# ML estimates (not first-principles results)

Crystal & Symmetry & Case & Theory & Remark & Result \\
\hline
C$_{10}$H$_{19}$Cl$_2$V$_5$O$_2$ & R3 & - & ML-r2SCAN+rVV10 & - & valence-band hole effective mass 27.4 m₀ \\
In$_{0.6875}$Al$_{0.1875}$Ga$_{0.125}$As/In$_{0.25}$Al$_{0.75}$As$_{0.875}$Sb$_{0.125}$ heterojunction on InAs$_{0.625}$P$_{0.375}$(001) & - & - & ML-HSE06+SOC & this method failed a lab check & conduction band step from In$_{0.6875}$Al$_{0.1875}$Ga$_{0.125}$As to In$_{0.25}$Al$_{0.75}$As$_{0.875}$Sb$_{0.125}$ 0.71 eV \\
GaGeO2F & P4mm & - & ML-r²SCAN & - & valence-band hole effective mass 1.27 m₀ \\
Pb(001) on TaB(111) (CrB structure) & - & - & ML-r2SCAN+rVV10 & this method failed a lab check & work of separation 1.73 J m⁻² \\
CuPd(110) on top of TaN-terminated Ta$_2$N(11$\bar{2}$1) & - & - & ML-r2SCAN+rVV10 & this method failed a lab check & work of separation 3.90 J m⁻² \\
Li$_2$BaW$_2$O$_8$ & P2$_1$/c & - & ML-r2SCAN+U & - & bulk modulus K 37.5 GPa \\
PbMnO$_3$ & R3c & - & ML-r2SCANh & without LO-TO splitting & top zone-centre optical mode 638 cm^-1 \\
Hf2MoTe4 & P-1 & - & ML-r2SCAN+rVV10 & - & E$_{form}$ -0.72 eV atom⁻¹ \\
amorphous Hf93Sr7 oxynitride with 21% N & - & - & ML-r²SCAN & a learned potential made the glass & zero-frequency dielectric constant 20.8 \\
amorphous P67La16Ti11Ca6 oxide & - & - & ML-r2SCAN+rVV10 & a learned potential made the glass & mass per unit volume 3.36 g/cm3 \\
H$_5$C$_6$N$_3$O$_2$ & P$\bar{1}$ & neutral oxygen vacancy (V$_\text{O}$), in the oxygen-rich limit & ML-r²SCAN & - & energy of formation 1.78 eV \\
monoclinic HfSe$_3$(001) covered by orthorhombic CaH$_2$(011) & - & - & ML-r2SCAN+rVV10 & this method failed a lab check & work of separation 0.39 J m⁻² \\
cubic V$_3$Sn(110) on top of hexagonal WSe$_2$(0001) & - & - & ML-r2SCAN+rVV10 with HSE06 band edges & this method failed a lab check & Schottky barrier height for electrons 0.61 eV \\
ZnAlPSe & P3m1 & Cl on Se's site & ML-HSE06 & further charges may be stable & (+/0) CTL above the VBM 2.73 eV \\
Sr$_2$LaNiPd & P4/mbm & (110) surface plane & ML-r²SCAN & - & work function Φ 2.45 eV \\
CoSi$_2$(111) contact to ML BiOBr & - & - & ML-r2SCAN+rVV10 & - & unrelaxed separation energy per unit area 0.28 J m⁻² \\
Au(111) on CeO2(111) (fluorite structure) & - & - & ML-r2SCAN+rVV10 with HSE06 band edges & - & Schottky barrier height for electrons 0.99 eV \\
K$_2$Sr$_2$YFeW$_2$O$_{12}$ & Cc & - & ML-r²SCAN & - & lattice contribution to the thermal conductivity at room temperature (directional average, single isotope per element, r2SCAN + BTE) 2.11 W m⁻¹ K⁻¹ \\
amorphous 43.9SiO$_2$-40.5MgO-15.6Y$_2$O$_3$ (mol%) & - & - & ML-HSE06 & a learned potential made the glass & predicted E$_g$ (with band tails) 5.46 eV \\
hexagonal Ti(0001) on top of orthorhombic CsCuO(100) & - & - & ML-r2SCAN+rVV10 with HSE06 band edges & this method failed a lab check & Schottky barrier height for electrons 0.71 eV \\
ML MoSe$_2$ channel with an a-Zr$_{0.6}$Al$_{0.4}$O$_{1.8}$ dielectric & - & - & ML-r2SCAN with hybrid band edges & a learned potential made the glass; this method failed a lab check & electron barrier height 1.63 eV \\
TlLa$_2$PuO$_8$ & P2/m & - & ML-r²SCAN & - & predicted band gap 1.35 eV \\
body-centered cubic Ta(110) covered by NaCl-type TbAs(100), coincidence cell 2 & - & - & ML-r2SCAN+rVV10 & this method failed a lab check & work of separation 2.45 J m⁻² \\
PdCu3Au4 & P4/mmm & (104) surface & ML-r²SCAN & - & r²SCAN adsorption energy of H -0.27 eV \\